crystal & space group & system & theory & remark & result \\
\hline
Sr2PtAuN & P4/mmm & - & ML-DFT (r2SCAN) & - & minimum unscreened plasma energy over polarizations 3.09 eV \\
NaHf2(PO4)3 & R-3c & - & ML-DFT (r2SCAN) & - & density-of-states mass of conduction electrons 5.2 mₑ \\
Y2PdGa & P21/m & - & ML-DFT (r2SCAN) & - & D_calc 6.31 g/cm³ \\
CsHgAlTe3 & Cc & - & ML-r2SCAN+rVV10 & - & hydrostatic pressure coefficient of the energy gap 9 meV/GPa \\
Hf2Mn5AlB2 & P4/mbm & - & ML-DFT (r2SCAN) & - & spin polarisation of the current 39 % \\
OsFe5Ni6 & C2/m & - & ML-DFT (r2SCAN) & - & electronic DOS g(EF) 0.599 per eV per atom \\
CaY4Si3O13 & P63 & - & ML-DFT (r2SCAN) & - & specific heat capacity at constant volume cV (T = 298 K) 0.540 J g⁻¹ K⁻¹ \\
Cs2MoS4 & Pnma & at 300 K & ML-r2SCAN+rVV10 & - & lattice thermal conductivity at a grain size of 100 nm 0.400 W/(m K) \\
ordered Ga0.5Al0.5As & R3m & Si_Ga defect, in the growth that favours it most & ML-r2SCAN with HSE06 band edges & further charges may be stable & charge-state -1 formation energy (EF at the VB maximum) 3.38 eV \\
Cs3Hg2Br2I5 & I4/mmm & - & ML-r2SCAN+rVV10 & - & in-plane electron effective mass m*ab 0.221 mₑ \\
C12H20ClN5 & P-1 & - & ML-hybrid DFT (HSE06) & - & predicted minimum direct energy gap 4.91 eV \\
Zr3Co3Sn2Ge & P-62m & - & ML-DFT (r2SCAN) & - & absolute DOS spin polarization at EF 0.6 % \\